The following values are all machine-learning estimates of the named functional's results, rather than calculations or measurements. Some random noise has been added.

Checked the ML-estimated HSE06 binding energy (positive if they attract) (between neutral defects) for Ru on Mo's site next to interstitial Sc in 2H-MoS2 (P63/mmc) and got about 1.4 eV.
For the pair binding energy (energy released on pairing) for neutral defects of the complex formed by an oxygen vacancy defect and substitutional antimony on the oxygen site (Vac_{O}–Sb_{O}) in antiferrodistortive SrTiO3, ML-estimated HSE06 yields about 2.7 eV.
The entry for the Fe_i–Cr_Ge complex in quartz-type GeO2 records the ML-estimated HSE06 binding energy (positive if they attract) (between neutral defects) as 3.58 eV.
Method: ML-estimated HSE06; property: pair binding energy (energy of the isolated neutral defects minus that of the neutral pair); structure: a pair of adjacent defects in 1L molybdenum diselenide comprising the molybdenum adatom and one bromine atom in place of a host Se atom; value: 2.2 eV.
Question: For a complex of the V_W defect and substitutional hydrogen on the S site at nearest-neighbour separation in 1L tungsten disulfide (remark: all defects neutral), what is the defect-defect binding energy in ML-estimated HSE06? Answer: about 1.5 eV.
Based on ML-estimated HSE06, the complex binding energy for neutral pair from neutral constituents (positive = bound) for a S dopant on a C site paired with a Te dopant on a C site (SC–TeC) in 4H-silicon carbide (P63mc, No. 186) is estimated at about 0.1 eV.
Note on a defect pair of Nb at an interstitial site and Mg at the Mo position in 2H-MoS2 (P63/mmc, no. 194): binding energy (positive if they attract) (between neutral defects) with ML-estimated HSE06 is 4.7 eV.
When a defect pair of a substitutional bromine impurity at the nitrogen site and the zirconium interstitial in h-BN (P63/mmc, hexagonal) is treated with ML-estimated HSE06, the binding energy (positive if they attract) (between neutral defects) is 2.2 eV.
The ML-estimated HSE06 functional places the pairing energy (isolated defects minus complex) for neutral pair from neutral constituents for a defect pair of substitutional Cu on the Si site and substitutional N on the C site in 4H-silicon carbide at 3.45 eV.
We report the ML-estimated HSE06 binding energy (positive if they attract) (between neutral defects) for the La-Fe pair (La<sub>Cu</sub>–Fe<sub>i</sub>) in cuprite (Cu<sub>2</sub>O) as 1.01 eV.
With ML-estimated HSE06, the pair binding energy for neutral defects (positive means attraction) for interstitial F next to interstitial Ta in wurtzite GaN (P63mc) is 4.33 eV.
